## monoclinic Al8Zn2Ga2Bi3Ir in C2/m, monoclinic
ML-HSE06 hybrid DFT results
predicted E_g: 0.0 eV

## orthorhombic RbNbOCl4 in Pna2_1, orthorhombic
ML-HSE06 hybrid DFT results
predicted E_g: 3.9 eV

## monoclinic La2AgPtO6 in C2/m, monoclinic
ML-HSE06 hybrid DFT results
predicted E_g: 1.2 eV

## rhombohedral Na4Ce4MnCo3S12 in R-3m, rhombohedral
ML-HSE06 hybrid DFT results
predicted E_g: 0.3 eV

## orthorhombic Cu2TiO4 in Imma, orthorhombic
ML-G0W0 with spin-orbit coupling results
predicted E_g: 1.5 eV

## Ni2CaFeV2F14 in C2/c
ML-HSE06 hybrid DFT results
predicted E_g: 2.6 eV

## orthorhombic SnMnAl2O6 in Pna2_1, orthorhombic
ML-HSE06 hybrid DFT results
predicted E_g: 2.9 eV

## monoclinic Ca4Sb2O9 in C2/c, monoclinic
ML-GW (G₀W₀@r²SCAN) results
predicted E_g: 5.3 eV

## rhombohedral ordered Al0.6In0.4H2Cl in R-3m, rhombohedral
ML-HSE06 hybrid DFT results
predicted E_g: 4.3 eV

## orthorhombic K2AgSb in Cmcm, orthorhombic
ML-HSE06 hybrid DFT results
predicted E_g: 1.8 eV

## monoclinic C18H12FeN2S2 in P2_1/c, monoclinic
ML-HSE06 hybrid DFT results
predicted E_g: 2.7 eV

## orthorhombic RbTlP2S6 in Imm2, orthorhombic
ML-HSE06 hybrid DFT results
predicted E_g: 3.0 eV

## monoclinic Cs3InTe3 in P2_1/c, monoclinic
ML-DD-RSH-CAM with spin-orbit coupling results
predicted E_g: 3.2 eV

## SrPb3Br8 in R-3m
ML-HSE06 hybrid DFT results
predicted E_g: 3.6 eV

## monoclinic La2AlN3 in C2/c, monoclinic
ML-HSE06 hybrid DFT results
predicted E_g: 2.7 eV

## cubic hafnium carbide in Fm-3m, cubic
ML-HSE06 hybrid DFT results
predicted E_g: 0.0 eV

## orthorhombic AuCr3Se4 in Pmn2_1, orthorhombic
ML-HSE06 hybrid DFT results
predicted E_g: 0.0 eV

## triclinic Y12Ga20O47Se in P1, triclinic
ML-DD-RSH-CAM with r²SCAN's spin-orbit coupling results
predicted E_g: 4.6 eV

## monoclinic magnesium pyroarsenate in C2/c, monoclinic
ML-HSE06 hybrid DFT results
predicted E_g: 5.5 eV

## C8H8Se2Br2 in Cc
ML-HSE06 hybrid DFT results
predicted E_g: 3.4 eV

## orthorhombic RbInO2 in Pbca, orthorhombic
ML-HSE06 hybrid DFT results
predicted E_g: 3.3 eV

## hexagonal Co2ZrGe in P6_3/mmc, hexagonal
ML-HSE06 hybrid DFT results
predicted E_g: 0.0 eV

## orthorhombic antimony trioxide in P2_12_12, orthorhombic
ML-HSE06 hybrid DFT results
predicted E_g: 3.4 eV

## MgW6O12 in R3
ML-HSE06 hybrid DFT results
predicted E_g: 2.8 eV

## triclinic Pb13H18N2O3Sn in P-1, triclinic
ML-HSE06 hybrid DFT results
predicted E_g: 1.5 eV

## tetragonal MgTiN2 in P4/nmm, tetragonal
ML-HSE06 hybrid DFT results
predicted E_g: 1.4 eV

## C7H3NLi2 in P-1
ML-HSE06 hybrid DFT results
predicted E_g: 3.1 eV

## TmSc15O24 in C2
ML-HSE06 hybrid DFT results
remark: 4f levels left out
predicted E_g: 5.8 eV

## triclinic K2Hg(TeO3)2 in P-1, triclinic
ML-HSE06 hybrid DFT results
predicted E_g: 4.0 eV

## tetragonal Fr3PdH5 in P4/mbm, tetragonal
ML-G0W0 with spin-orbit coupling results
predicted E_g: 3.9 eV

## InSnSe3 in P-31m
ML-HSE06+D3 results
predicted E_g: 1.0 eV

## monoclinic Zr6Cr9Bi3W3O52 in P2_1/m, monoclinic
ML-HSE06 hybrid DFT results
predicted E_g: 1.7 eV